Surrogate-model predictions

compound	functional	remark	work of separation per unit area [J m⁻²]
PrCd(110)/Nb4O5(100)	surrogate r²SCAN+rVV10	-	2.65
CoAl(110)/Mg2Ge(110)	surrogate r²SCAN+rVV10	this method failed a lab check: work of separation	2.14
ScAl3(100)/FeAl3Si2(001)	surrogate r²SCAN+rVV10	-	2.93
Im-3m Nb(111) on Pm-3m FeCo(110)	surrogate r²SCAN+rVV10	-	4.26
Ga(001)/NiGe(101)	surrogate r²SCAN+rVV10	-	2.21
Ho(0001)/Dy(0001)	surrogate r²SCAN+rVV10	-	2.39
P4/mmm K2PdCl4(111) on P4/mbm RbAlF4(100)	surrogate r²SCAN+rVV10	-	0.36
P21/m TaSe3(10-2) on Fd-3m Bi2Ru2O7(110)	surrogate r²SCAN+rVV10	-	0.8